# Values estimated by a neural network for known or invented materials (not calculations)

We ran ML-r2SCAN+SOC on OVN3 (space group P1) and found that its r²SCAN bandgap including SOC is 0.4 eV.
We ran ML-r2SCAN+SOC on CsO$_6$Sb$_2$ (space group #69) and found that its r²SCAN bandgap including SOC is 0.6 eV.
When NbBiO4 (space group Pnna) is calculated with ML-r2SCAN+SOC, the r²SCAN bandgap including SOC is 3.2 eV.
We ran ML-r2SCAN+SOC on InAl4Sb5 (space group Imm2) and found that its r²SCAN bandgap including SOC is 1.1 eV.
We ran ML-r2SCAN+SOC on RbAsTeO3F4 (space group P-1) and found that its r²SCAN bandgap including SOC is 4.6 eV.
When low-temperature tetragonal CoLa$_2$O$_4$ is calculated with ML-r2SCAN+SOC, the r²SCAN bandgap including SOC is 1.3 eV.
We ran ML-r2SCAN+SOC on Ca$_2$O$_4$SrZn (space group #63) and found that its r²SCAN bandgap including SOC is 3.6 eV.
We ran ML-r2SCAN+SOC on As$_2$K$_6$O$_{13}$V$_2$ (space group #15) and found that its r²SCAN bandgap including SOC is 3.8 eV.
When C$_{11}$Na$_2$Rb$_2$Si (space group #62) is calculated with ML-r2SCAN+SOC, the r²SCAN bandgap including SOC is 0.5 eV.
When AlVO$_4$ (aluminum orthovanadate) (space group #193) is calculated with ML-r2SCAN+SOC, the r²SCAN bandgap including SOC is 3.2 eV.
We ran ML-r2SCAN+SOC on F$_{18}$Ga$_3$Li$_5$Pb (space group #2) and found that its r²SCAN bandgap including SOC is 3.8 eV.
When CsInP$_2$S$_7$ (space group #5) is calculated with ML-r2SCAN+SOC, the r²SCAN bandgap including SOC is 2.5 eV.
We ran ML-r2SCAN+SOC on Al$_7$Be$_2$O$_{14}$Y (space group #2) and found that its r²SCAN bandgap including SOC is 5.9 eV.
When At$_3$Br$_2$Tl$_5$ (space group #12) is calculated with ML-r2SCAN+SOC, the r²SCAN bandgap including SOC is 1.3 eV.
We ran ML-r2SCAN+SOC on Bi$_2$Mg$_9$O$_{16}$Sn$_2$Zr (space group #12) and found that its r²SCAN bandgap including SOC is 1.2 eV.
We ran ML-r2SCAN+SOC on NaNbHgH2F10 (space group P2) and found that its r²SCAN bandgap including SOC is 4.4 eV.
When BaUO4 (space group Pbcm) is calculated with ML-r2SCAN+SOC, the r²SCAN bandgap including SOC is 1.9 eV.
We ran ML-r2SCAN+SOC on AgBePrS$_4$ (space group #74) (remark: 4f levels left out) and found that its r²SCAN bandgap including SOC is 0.8 eV.
We ran ML-r2SCAN+SOC on AgSn2(PO4)3 (space group R-3) and found that its r²SCAN bandgap including SOC is 3.1 eV.
When Ba2AgZnS2F2 (space group P21/m) is calculated with ML-r2SCAN+SOC, the r²SCAN bandgap including SOC is 0.7 eV.
We ran ML-r2SCAN+SOC on C$_2$LaP (space group #12) and found that its r²SCAN bandgap including SOC is 0.5 eV.
We ran ML-r2SCAN+SOC on ScOI (scandium oxyiodide) (space group #59) and found that its r²SCAN bandgap including SOC is 2.7 eV.
When TeSe2O3 (space group P-1) is calculated with ML-r2SCAN+SOC, the r²SCAN bandgap including SOC is 2.6 eV.
We ran ML-r2SCAN+SOC on CaPS$_3$ (space group #14) and found that its r²SCAN bandgap including SOC is 3.5 eV.
We ran ML-r2SCAN+SOC on NiAsO3 (space group P-1) and found that its r²SCAN bandgap including SOC is 2.8 eV.
We ran ML-r2SCAN+SOC on BeInBS4 (space group I-4) and found that its r²SCAN bandgap including SOC is 2.9 eV.
We ran ML-r2SCAN+SOC on Ba$_3$SnTe$_4$ (space group #221) and found that its r²SCAN bandgap including SOC is 0.8 eV.
We ran ML-r2SCAN+SOC on AgGdO$_8$Se$_2$ (space group #11) and found that its r²SCAN bandgap including SOC is 2.6 eV.
When Cs2K2Hg3F10 (space group I4/mmm) is calculated with ML-r2SCAN+SOC, the r²SCAN bandgap including SOC is 1.5 eV.
When CaHgO$_4$Zn$_2$ (space group #4) is calculated with ML-r2SCAN+SOC, the r²SCAN bandgap including SOC is 1.3 eV.
We ran ML-r2SCAN+SOC on Au$_3$Cl$_{16}$Hg$_2$Tl (space group #12) and found that its r²SCAN bandgap including SOC is 1.8 eV.
We ran ML-r2SCAN+SOC on Cl$_6$PoSi (space group #12) and found that its r²SCAN bandgap including SOC is 1.9 eV.